Estimates, from a fitted model

Columns: ML-estimated ΔH_f [eV/atom]; ML-estimated shear modulus [GPa]
Fe₃Pd₂Se₇ = -0.35 21.1
ZnCrO4 = -1.72 38.0
Na₂Mo₃O₁₀ = -2.05 22.1
Rb₄CoSn₂Cl₁₄ = -1.62 7.5
Tl₂Sn₃Te₄ = -0.28 14.1
Ni₀.₁₃Cu₀.₈₇Co₂S₄ = -0.51 42.3
NiC3 (I4/mcm) = 0.38 97
Sc₀.₂₄Ga₀.₇₆N = -1.00 88
ErGaO₃ = -3.14 85
Mg8Si2Cl6O9 = -2.84 38.0
Fe₁.₆Cu₀.₄Cr₃O₁₉.₇₅H₁₅.₅ = -1.25 16.2
RbKO = -1.24 11.1
Li6MgPtBr8Cl2 = -1.56 11.0
LaCr₄Pt₈ = -0.46 83
Li3MoNO3 = -1.88 25.9
CdZn = -0.02 28.5
Ba₆Yb₂V₄O₁₉ = -3.27 42.9
Bi₂RhO₂F₅ = -1.88 33.3
HgH₂ = 0.26 7.6
MgAlGeO₄F = -2.96 79
GeSb = -0.02 23.7
Ta₂Se₂O₉ = -2.05 32.0
TbSc3 = -0.12 28.0
BrGdSe = -2.13 16.2